Properties predicted by machine learning for materials that may not exist:

With ML-r2SCAN, we obtain for monoclinic Sr2Zn2Ag11Pd11 [C2/m] an E_f of -0.2 eV per atom.

With ML-r2SCAN, we obtain for a neutral missing copper atom in hexagonal Sc3CuSiS7 [P6_3] (Cu-rich conditions) a defect formation enthalpy ΔH_f of 1.2 eV.

Calculations on amorphous Ni42Si42P16 oxynitride with 47% N with ML-r²SCAN with HSE06's shift (remark: a learned potential made the glass; this method failed a lab check) yield an estimated optical gap E_opt from Tauc extrapolation of 3.8 eV.

Calculations on a missing selenium atom in rhombohedral Sb2TeSe2 [R3m] (growth conditions giving the lowest defect formation energy) with ML-r²SCAN+rVV10 with HSE06 band edges (remark: further charges may be stable) yield a defect formation energy at mid-gap of 1.0 eV.